Surrogate-model predictions

CuAu-type In₀.₅Ga₀.₅As, Mg–Ba complex (MgIn–BaIn), an ordered alloy | ML-estimated HSE06 (remark: shallow levels aren't counted) | E_CBM - E(0/−1) 0.34 eV
4H-CSi, Ni–Fe complex (Niᵢ–Feᵢ) | ML-estimated HSE06 (remark: shallow levels aren't counted) | E(0/−1) - E_VBM 2.93 eV
Al2O3 (C2/m), Mn migration by the interstitial mechanism, θ-phase, charge +3 | ML-r²SCAN | migration barrier 1 eV
h-BN, K–Fe complex (KB–FeB) | surrogate HSE06 | E_bind (neutral pair from neutral constituents, positive means attraction) 1.42 eV
Si3N4 (P63/m), Te migration by the vacancy mechanism, β-phase, on N's site, paired with a vacancy of N, charge 0 | estimated HSE06 | migration barrier 5.11 eV
rocksalt MgO, H–Cu complex (Hᵢ–Cuᵢ) | estimated HSE06 | E_bind (Cuᵢ• + Hᵢ• ⇌ (Cuᵢ-Hᵢ)••, positive means attraction) -0.03 eV
ferroelectric orthorhombic HfO₂, Fe–B complex (FeHf–BHf) | estimated HSE06 | E_bind (neutral pair from neutral constituents, positive means attraction) 0.66 eV
monoclinic ZrO2 (P21/c), Ca on Zr's site next to interstitial N | surrogate HSE06 (remark: shallow levels aren't counted) | E(−1/−3) - E_VBM 3.09 eV